Estimated by a model fitted to DFT

Within ML-predicted HSE06, a missing O atom beside I on the O site in α-quartz SiO2 (P3221) is found to have a complex binding energy, I_O(+1) + v_O(0) → I_O–v_O(+1) of 1.04 eV.

The N_O-Ti_In complex in bixbyite In2O3 was studied in ML-estimated HSE06, where its binding energy when E_F lies at the host's own trapped hole's level equals -1.11 eV.

In at a Hf site paired with W in place of one Hf atom in Hf0.5Zr0.5O2 in hafnia's polar orthorhombic form, with Hf and Zr in alternate (001) planes was studied in ML-estimated HSE06, where its binding energy (positive if they attract) (In_Hf(-1) + W_Hf(-3) → In_Hf–W_Hf(-4)) equals -0.26 eV.

One F atom in an interstitial position and a single Li atom replacing Mg side by side in rock-salt MgO was studied in ML-HSE06 (remark: shallow levels aren't counted), where its +1/0 level, VBM-referenced equals 0.22 eV.

Within ML-predicted HSE06, interstitial Be next to interstitial O in beta-Ga2O3 is found to have an association energy for Be_i(+2) + O_i(0) → Be_i–O_i(+2) of 0.36 eV.

Within surrogate HSE06, N at an interstitial site directly beside substitutional K on the Ti site in anatase TiO2 (remark: shallow levels aren't counted) is found to have a transition level below conduction band (+2/0) of 1.8 eV.

Within ML-HSE06, the B-on-C substitution and Ti occupying one C site side by side in diamond (remark: shallow levels aren't counted) is found to have a transition level above valence band (0/-1) of 2.9 eV.

Within ML-estimated HSE06, a complex of the N_O substitutional defect and a vacancy left by a missing O atom at nearest-neighbour separation in polar orthorhombic HfO2 is found to have a binding energy of the complex formed via N_O(-1) + v_O(-2) → N_O–v_O(-3) of -0.12 eV.

Ta on Zr's site next to interstitial Fe in monoclinic ZrO2 was studied in ML-HSE06 (remark: shallow levels aren't counted), where its thermodynamic +3/+2 level above the valence band equals 2.15 eV.

F on the Te sublattice as a nearest neighbour of P occupying one Te site in zinc-blende ZnTe was studied in ML-HSE06, where its binding energy of the neutral pair equals 2.24 eV.

Within estimated HSE06, the nearest-neighbour configuration of the Cr_i defect and P substituting for N in wurtzite GaN (P63mc) is found to have an association energy for P_N(0) + Cr_i(+1) → P_N–Cr_i(+1) of 0.32 eV.

The nearest-neighbour configuration of a single N atom replacing O and Sb substituting for Al in α-Al2O3 was studied in ML-HSE06, where its binding energy of the complex formed via N_O(+2) + Sb_Al(+2) → N_O–Sb_Al(+4) equals -1.19 eV.

Within estimated HSE06, a magnesium atom occupying a germanium site beside a beryllium atom occupying a germanium site in rutile GeO2 (P42/mnm) is found to have a binding energy associated with Be_Ge(-1) + Mg_Ge(-2) → Be_Ge–Mg_Ge(-3) of -0.19 eV.

Within estimated HSE06, the Be-on-Sn substitution directly beside a single Sb atom replacing Sn in rutile SnO2 (P42/mnm) is found to have a binding energy (positive if they attract) (Be_Sn(-1) + Sb_Sn(+1) → Be_Sn–Sb_Sn(0)) of 0.66 eV.

A nearest-neighbor pair of interstitial N and Mg in place of one Mo atom in molybdenite (MoS2) (P63/mmc) was studied in surrogate HSE06, where its binding energy evaluated at the valence band's top equals 1.36 eV.

Within ML-estimated HSE06, Na on Al's site next to Sr on Al's site in zinc-blende AlAs (F-43m) is found to have a binding energy (positive if they attract) (Na_Al(-1) + Sr_Al(0) → Na_Al–Sr_Al(-1)) of 0.5 eV.